Estimates, from a fitted model

For each compound: ML-estimated low-frequency dielectric constant; ML-estimated bulk modulus B [GPa]
calcium dysprosium oxide (CaDy2O4), 20.7 120
Rb3Sb5P6Rh2O32, 7.1 57
Li2O4GeBa, 9.8 79
samarium cobalt iron oxide (SmCo0.95Fe0.05O2.982), 18.8 182
C0.9Si0.1F4, 2.73 6.8
bismuth indium sulfide (Bi1.8In0.2S3), 72 39.6
Zn3Ba14Ge6P4O23, 14.1 70
Gd3Mn3SiTa3O20, 22.3 167
Ba2BiO6V, 15.3 52
cesium rubidium iodide (Cs0.48Rb0.52I), 5.8 11.7
niobium tin lutetium sulfide (NbSnLuS6), 19.7 44.9
YBSeO6, 9.9 140
BaTiGe3O9, 12.3 101
LiBrO3, 6.6 30.4
NiBa2Ge2O7, 9.0 89
monoclinic BeGaGeO5H (space group P2_1/c, monoclinic), 7.5 122
Ba2Sm0.1Dy0.9NbCe0.018O6.04, 41.5 145
beryllium magnesium oxide (Be0.2Mg0.8O), 9.8 165
Zn2Y3As3O14, 10.5 115
GaP0.15Sb0.85, 15.6 62
Zn4K4Cl10O, 6.5 19.9
strontium samarium tantalum oxide (Sr3SmTa3O12), 28.3 130
beryllium magnesium oxide (Be0.91Mg0.09O), 7.6 196
LaCa4B3S10, 11.2 49.2